Estimates for ideal, clean interfaces

[surrogate r2SCAN+rVV10] L12 HfIr3(100)/orthorhombic NiGe(011) interface: work of separation = 4.1 J/m^2
[surrogate r2SCAN+rVV10] MAX-phase Ti2AlN(0001)/cubic AuZn(100) interface: work of separation = 3.8 J/m^2
[surrogate r2SCAN+rVV10] hexagonal Pt2Si3(0001)/cubic SiC2N4(110) interface (remark: this method failed a lab check: work of separation): work of separation = 0.8 J/m^2
[surrogate r2SCAN+rVV10] α-Ta(110)/rhombohedral AgScO2(0001) interface (remark: this method failed a lab check: work of separation): work of separation = 2.5 J/m^2
[surrogate r2SCAN+rVV10] tetragonal PbTiO3(100)/4H-CdBr2(0001) interface: work of separation = 0.3 J/m^2
[surrogate r2SCAN+rVV10] tetragonal Mo5Si3(101)/TiSi2(001) (Fddd) interface: work of separation = 3.9 J/m^2
[surrogate r2SCAN+rVV10] chalcopyrite-type CuPN2(101)/orthorhombic GaO2H(100) interface: work of separation = 0.7 J/m^2
[surrogate r2SCAN+rVV10] C40 NbGe2(0001)/α-Mg3Sb2(01-11) interface (remark: this method failed a lab check: work of separation): work of separation = 1.1 J/m^2
[surrogate r2SCAN+rVV10] orthorhombic Pd3Te2(110)/rhombohedral B6As(01-12) interface (remark: this method failed a lab check: work of separation): work of separation = 2.1 J/m^2
[surrogate r2SCAN+rVV10] tetragonal NdOBr(001)/trigonal SrZn2As2(10-11) interface: work of separation = 0.3 J/m^2
[surrogate r2SCAN+rVV10] α-Ta(100)/tetragonal Zr2Ni(101) interface: work of separation = 4 J/m^2
[surrogate r2SCAN+rVV10] cubic LaSe(100)/tetragonal Hf5Te4(110) interface: work of separation = 0.8 J/m^2
[surrogate r2SCAN+rVV10] tetragonal Nb4N5(100)/hexagonal PtSb(10-11) interface: work of separation = 2 J/m^2
[surrogate r2SCAN+rVV10] orthorhombic Zr3AlN(001)/orthorhombic CaTi2O4(010) interface: work of separation = 2.8 J/m^2
[surrogate r2SCAN+rVV10] fcc Pb(111)/tetragonal NbTe4(111) interface: work of separation = 0.7 J/m^2
[surrogate r2SCAN+rVV10] I4/mmm Mn3Ga(001) on Pnnm NiSb2(010): work of separation = 2.3 J/m^2
[surrogate r2SCAN+rVV10] orthorhombic Pd2B(101)/cubic K2Se(110) interface (remark: this method failed a lab check: work of separation): work of separation = 0.9 J/m^2
[surrogate r2SCAN+rVV10] orthorhombic CaZrO3(001)/cubic BaZrO3(110) interface: work of separation = 3 J/m^2
[surrogate r2SCAN+rVV10] hexagonal PtSb(10-11)/hexagonal MgB2(10-11) interface: work of separation = 2.2 J/m^2
[surrogate r2SCAN+rVV10] tetragonal Ta2Ni(110)/orthorhombic Ag3Sn(001) interface: work of separation = 3.3 J/m^2
[surrogate r2SCAN+rVV10] hexagonal Ru7B3(10-10)/cubic Ar(100) interface (remark: this method failed a lab check: work of separation): work of separation = 0.2 J/m^2
[surrogate r2SCAN+rVV10] tetragonal TiAl(001)/kesterite Cu2ZnSnS4(001) interface (remark: this method failed a lab check: work of separation): work of separation = 4 J/m^2
[surrogate r2SCAN+rVV10] Im-3m Ir3Ge7(100) on Pm-3m PbTiO3(100) (remark: this method failed a lab check: work of separation): work of separation = 1 J/m^2
[surrogate r2SCAN+rVV10] CaCu5-type ThIr5(10-10)/α-Ga(100) interface: work of separation = 3.3 J/m^2
[surrogate r2SCAN+rVV10] hexagonal WC(11-20)/cubic TbHg(111) interface: work of separation = 3.4 J/m^2
[surrogate r2SCAN+rVV10] tetragonal Ta2Si(101)/kagome CoSn(20-21) interface: work of separation = 3.5 J/m^2
[surrogate r2SCAN+rVV10] P43212 Cu2S(101) on Fm-3m CaS(100): work of separation = 0.7 J/m^2
[surrogate r2SCAN+rVV10] trigonal GaPO4(10-10)/tetragonal CdAs2(110) interface: work of separation = 0.7 J/m^2
[surrogate r2SCAN+rVV10] monoclinic Ni3Sn4(100)/WC-type MoP(10-11) interface: work of separation = 3 J/m^2
[surrogate r2SCAN+rVV10] L12 NbIr3(110)/monoclinic BiO2(100) interface (remark: this method failed a lab check: work of separation): work of separation = 3.3 J/m^2
[surrogate r2SCAN+rVV10] Pbca HfO2(010) on P43212 ZnP2(001): work of separation = 1.3 J/m^2
[surrogate r2SCAN+rVV10] Fm-3m LaSe(100) on I41/amd ScPO4(110) (remark: this method failed a lab check: work of separation): work of separation = 0.8 J/m^2